# Neural-network predictions (not first-principles results)

| Compound | Symmetry | Functional | Maximum shear piezoelectric response d_shear [pC/N] |
|---|---|---|---|
| SrC2Te2O7 | R32 | ML-r2SCAN meta-GGA | 22 |
| Ag3VTe2S2 | No. 35 | ML-r2SCAN+rVV10 and r2SCAN | 21 |
| Na2In2SeS3 | C2 | ML-r2SCAN+rVV10 and r2SCAN | 37 |
| KBe5InTe3Se4 | No. 6 | ML-r2SCAN+rVV10 and r2SCAN | 7 |
| Y3(TeO6)(BO3) | No. 173 | ML-r2SCAN meta-GGA | 4 |
| Cu2InAlSe4 (copper indium aluminum selenide) | No. 121 | ML-r2SCAN+rVV10 and r2SCAN | 3.0 |
| LiBS2 | P21 | ML-r2SCAN meta-GGA | 17 |
| Al2GeS | No. 122 | ML-r2SCAN+rVV10 and r2SCAN | 4 |
| ZnIn2Te3S | No. 1 | ML-r2SCAN+rVV10 and r2SCAN | 9 |
| CdZn2Te3 (cadmium zinc telluride) | No. 9 | ML-r2SCAN+rVV10 and r2SCAN | 1.3 |
| Ta2AlBTe5Se3 | No. 5 | ML-r2SCAN+rVV10 and r2SCAN | 10 |
| Ra5Ir2O10 (radium iridium oxide) | No. 20 | ML-PBEsol+U | 4 |